Values estimated by a neural network for possibly hypothetical materials:

AtH₂ISr₂ [R3m, rhombohedral] by ML-r2SCAN -> E_b (electron polaron) 71 meV
CoK₂O₁₀P₂W [P4₁2₁2, tetragonal] by ML-r2SCAN -> E_b (electron polaron) 331 meV
Al₆Ba₇HfO₁₈ [R3̄, rhombohedral] by ML-r2SCAN -> E_b (electron polaron) 150 meV
ordered Ga₀.₈₇₅Al₀.₁₂₅Sb [F4̄3m, cubic] by ML-r2SCAN+rVV10 and r2SCAN -> E_b (electron polaron) 1 meV
O₂P₂Sr₅ [Ima2, orthorhombic] by ML-r2SCAN+rVV10 and r2SCAN -> E_b (electron polaron) 46 meV
HfO₁₂P₃V [P4₁2₁2, tetragonal] by ML-r2SCAN -> E_b (electron polaron) 369 meV
Ho2CdS4 [Fd-3m] by ML-r2SCAN+rVV10 and r2SCAN -> E_b (electron polaron) 37 meV
Ag₃Cl₄OY [I4̄, tetragonal] by ML-r2SCAN -> E_b (electron polaron) 62 meV